Estimates, from a fitted model

Each compound, then its ML-estimated bandgap [eV]
Ag1 Ba1 Ce1 S3 2.1
In2S2.96Se0.04 2.2
Ag0.61Te0.39 0.42
Al6 F18 Li4 O9 Sn5 4.6
Fe1 Ge3 O9 Sb1 2.8
Ca2Pb0.98Sr0.02O4 2.9
I6 K1 Lu1 Rb2 4.0
KRb3TiMo2O10 3.6